Estimated by a model fitted to DFT

[ML-r2SCAN+rVV10] YB₁₂(100) with a Sr₃SnO(100) overlayer: work of separation = 2.16 J m-2
[ML-r2SCAN+rVV10] HoMg(100) with a PdGe(011) overlayer: work of separation = 3.13 J m-2
[ML-r2SCAN+rVV10] P21/m Ir4Si5(001) on Pm-3m TiRu(100): work of separation = 5.26 J m-2
[ML-r2SCAN+rVV10] MgV₂O₆(001) with a Bi₂MgO₆(110) overlayer: work of separation = 0.96 J m-2
[ML-r2SCAN+rVV10] Ir₃Si(001) with a Hf₂Si(101) overlayer: work of separation = 5.35 J m-2
[ML-r2SCAN+rVV10] BiSe₂(100) with a GaF₃(101̄4) overlayer: work of separation = 0.72 J m-2
[ML-r2SCAN+rVV10] BaTe(100) with a V₂AlC(0001) overlayer (remark: this method failed a lab check: work of separation): work of separation = 1.4 J m-2
[ML-r2SCAN+rVV10] Ni₃Sn₄(001) with a V₃B₄(001) overlayer: work of separation = 3.21 J m-2